Q: What does ML-HSE06 + SOC give for In0.25Ga0.75As0.4375P0.5625/Hg0.5Cd0.3125Mg0.1875Se on InP(001) (remark: this method failed a lab check)?
A: The VBO (In0.25Ga0.75As0.4375P0.5625 − Hg0.5Cd0.3125Mg0.1875Se) is 0.41 eV.

Task: estimate the ML-HSE06 + SOC result for a ZnCdSe (25% Zn)/HgMgSe (31.25% Hg) heterostructure grown on GaSb(001) (remark: this method failed a lab check).
Answer: VBO (Zn0.25Cd0.75Se − Hg0.3125Mg0.6875Se) 0.24 eV

Q: What does ML-HSE06 + SOC give for an InAsP (62.5% P)/ZnS0.3125Se0.125Te0.5625 heterostructure grown on InP(001) (remark: this method failed a lab check)?
A: The VBO (InAs0.375P0.625 − ZnS0.3125Se0.125Te0.5625) is 0.12 eV.

Task: estimate the ML-HSE06 + SOC result for Hg0.375Zn0.625S0.625Se0.375/Al0.375Ga0.625P on GaP(110) (remark: this method failed a lab check).
Answer: VBO (Hg0.375Zn0.625S0.625Se0.375 − Al0.375Ga0.625P) -0.01 eV

Task: estimate the ML-HSE06 + SOC result for an AlGaAs (12.5% Al)/Al0.125Ga0.875As0.125P0.875 heterostructure grown on In0.1875Ga0.8125P(001) (remark: this method failed a lab check).
Answer: VBO (Al0.125Ga0.875As − Al0.125Ga0.875As0.125P0.875) 0.52 eV

Q: What does ML-HSE06 + SOC give for In0.1875Al0.375Ga0.4375N/Al0.5625Ga0.4375N on GaN(0001) (remark: this method failed a lab check)?
A: The VBO (In0.1875Al0.375Ga0.4375N − Al0.5625Ga0.4375N) is 0.30 eV.

Task: estimate the ML-HSE06 + SOC result for Si0.5625Ge0.4375/Si0.5Ge0.5 on Si0.25Ge0.75(001) (remark: this method failed a lab check).
Answer: VBO (Si0.5625Ge0.4375 − Si0.5Ge0.5) -0.03 eV

Q: What does ML-HSE06 + SOC give for a SiGe (21.875% Ge)/SiGe (56.25% Ge) heterostructure grown on Si0.5Ge0.5(001) (remark: this method failed a lab check)?
A: The VBO (Si0.78125Ge0.21875 − Si0.4375Ge0.5625) is -0.22 eV.

Task: estimate the ML-HSE06 + SOC result for an In0.1875Al0.375Ga0.4375As/Al0.5Ga0.5As0.5625P0.25Sb0.1875 heterostructure grown on Ge(110) (remark: this method failed a lab check).
Answer: VBO (In0.1875Al0.375Ga0.4375As − Al0.5Ga0.5As0.5625P0.25Sb0.1875) -0.05 eV

Task: estimate the ML-HSE06 + SOC result for an In0.625Al0.1875Ga0.1875As/InGaP (56.25% In) heterostructure grown on GaSb(001) (remark: this method failed a lab check).
Answer: VBO (In0.625Al0.1875Ga0.1875As − In0.5625Ga0.4375P) 0.08 eV

Q: What does ML-HSE06 + SOC give for a GaP/InAlP (50% In) heterostructure grown on Al0.9375Ga0.0625P(001) (remark: this method failed a lab check)?
A: The VBO (GaP − In0.5Al0.5P) is 0.13 eV.

Q: What does ML-HSE06 + SOC give for a ZnCdSe (12.5% Zn)/HgZnSe (37.5% Hg) heterostructure grown on InP(001) (remark: this method failed a lab check)?
A: The VBO (Zn0.125Cd0.875Se − Hg0.375Zn0.625Se) is -0.17 eV.

Task: estimate the ML-HSE06 + SOC result for a Si/Si0.875Ge0.0625Sn0.0625 heterostructure grown on Si0.5Ge0.5(110) (remark: this method failed a lab check).
Answer: VBO (Si − Si0.875Ge0.0625Sn0.0625) -0.13 eV

Q: What does ML-HSE06 + SOC give for a GaAs/In0.1875Al0.8125As0.5Sb0.5 heterostructure grown on InP(001) (remark: this method failed a lab check)?
A: The VBO (GaAs − In0.1875Al0.8125As0.5Sb0.5) is 0.08 eV.

Q: What does ML-HSE06 + SOC give for an AlPSb (81.25% Sb)/GaSb heterostructure grown on AlSb(001) (remark: this method failed a lab check)?
A: The VBO (AlP0.1875Sb0.8125 − GaSb) is -0.51 eV.

Q: What does ML-HSE06 + SOC give for a MgSSe (12.5% Se)/ZnSSe (62.5% Se) heterostructure grown on GaAs(001) (remark: this method failed a lab check)?
A: The VBO (MgS0.875Se0.125 − ZnS0.375Se0.625) is -1.28 eV.

Task: estimate the ML-HSE06 + SOC result for Hg0.3125Mg0.6875Te/Cd0.9375Mg0.0625Te on CdTe(001) (remark: this method failed a lab check).
Answer: VBO (Hg0.3125Mg0.6875Te − Cd0.9375Mg0.0625Te) -0.19 eV

Task: estimate the ML-HSE06 + SOC result for a GaAsP (43.75% P)/SiGe (28.125% Ge) heterostructure grown on Si0.75Ge0.25(001) (remark: this method failed a lab check).
Answer: VBO (GaAs0.5625P0.4375 − Si0.71875Ge0.28125) -0.01 eV

Task: estimate the ML-HSE06 + SOC result for a GaAs/Al0.625Ga0.375As0.75Sb0.25 heterostructure grown on GaAs(001) (remark: this method failed a lab check).
Answer: VBO (GaAs − Al0.625Ga0.375As0.75Sb0.25) -0.10 eV

Q: What does ML-HSE06 + SOC give for an InGaAs (25% In)/InGaSb (56.25% In) heterostructure grown on InP(001) (remark: this method failed a lab check)?
A: The VBO (In0.25Ga0.75As − In0.5625Ga0.4375Sb) is -0.92 eV.

Q: What does ML-HSE06 + SOC give for a Cd0.9375Mg0.0625Se0.25Te0.75/HgCdTe (62.5% Hg) heterostructure grown on MgTe(001) (remark: this method failed a lab check)?
A: The VBO (Cd0.9375Mg0.0625Se0.25Te0.75 − Hg0.625Cd0.375Te) is -0.45 eV.

Q: What does ML-HSE06 + SOC give for In0.875Ga0.125P/Al0.0625Ga0.9375Sb on GaSb(001) (remark: this method failed a lab check)?
A: The VBO (In0.875Ga0.125P − Al0.0625Ga0.9375Sb) is -0.72 eV.

Q: What does ML-HSE06 + SOC give for a GaAsSb (93.75% Sb)/In0.5Al0.5As0.875Sb0.125 heterostructure grown on InP(001) (remark: this method failed a lab check)?
A: The VBO (GaAs0.0625Sb0.9375 − In0.5Al0.5As0.875Sb0.125) is 0.90 eV.

Task: estimate the ML-HSE06 + SOC result for a ZnO/AlGaN (37.5% Al) heterostructure grown on In0.125Ga0.875N(0001) (remark: this method failed a lab check).
Answer: VBO (ZnO − Al0.375Ga0.625N) 0.22 eV